1. Ga₃Sn₃Ir₈Ru₄ (space group C2/m): ML-r2SCAN reflectivity at 450 nm 57.2 %
2. Sr₂ZnGa₃ (space group P6₃/mmc): ML-r2SCAN reflectivity at 450 nm 58.2 %
3. Sc₂IrGa₃ (space group P6₃/mmc): ML-r2SCAN reflectivity at 450 nm 48.5 %
4. Pt₂AuZn₇ (space group P3m1): ML-r2SCAN reflectivity at 450 nm 61.6 %
5. Mo₅Si₂As (space group I4/mcm): ML-r2SCAN reflectivity at 450 nm 50.2 %
6. Ca₆In₁₄GePt₇ (space group R3m): ML-r2SCAN reflectivity at 450 nm 53.8 %
7. Ba₇Ga₂CuB₁₄Ir₇ (space group R3̄m): ML-r2SCAN reflectivity at 450 nm 39.9 %
8. U₃Ni₅Sn₃Pd₁₅Rh₆ (space group P1̄): ML-r2SCAN reflectivity at 450 nm 57.8 %
9. Hf₂Ga₄Pd₆O₃ (space group P3): ML-r2SCAN reflectivity at 450 nm 44.5 %
10. Ca₂VZn (space group P6₃/mmc): ML-r2SCAN+rVV10 reflectivity at 450 nm 55.0 %
11. CuGe₅₃ (space group F4̄3m): ML-r2SCAN reflectivity at 450 nm 45.8 %
12. Sc₆Al₂CN (space group Fm3̄m): ML-r2SCAN reflectivity at 450 nm 51.7 %
13. ZnInGaAu (space group P31m): ML-r2SCAN reflectivity at 450 nm 78.7 %
14. Ba₂Cu₄SiSb₃ (space group P4̄m2): ML-r2SCAN reflectivity at 450 nm 42.6 %
15. La₂CuHf₃ (space group P6̄m2): ML-r2SCAN reflectivity at 450 nm 61.0 %
16. Zr₆AgAs₂ (space group P6̄2m): ML-r2SCAN reflectivity at 450 nm 48.7 %
17. Ca₅Pd₄Ga (space group P4/mmm): ML-r2SCAN reflectivity at 450 nm 50.6 %
18. HfPtAg₄ (space group F4̄3m): ML-r2SCAN reflectivity at 450 nm 52.6 %
19. Sc₂Zn (space group Pnma): ML-r2SCAN reflectivity at 450 nm 47.2 %
20. Sr₃MgZr₃Zn₂Si₆ (space group I4̄m2): ML-r2SCAN reflectivity at 450 nm 45.1 %
21. LaMnIrSi₂ (space group I4̄m2): ML-r2SCAN reflectivity at 450 nm 44.6 %
22. Na₃Gd (space group Fm3̄m): ML-r2SCAN reflectivity at 450 nm 62.4 %
23. Sr2CuZn3Ga4 (space group R-3m): ML-r2SCAN reflectivity at 450 nm 51.1 %
24. VSnIrS₃ (space group Cmcm): ML-r2SCAN reflectivity at 450 nm 40.5 %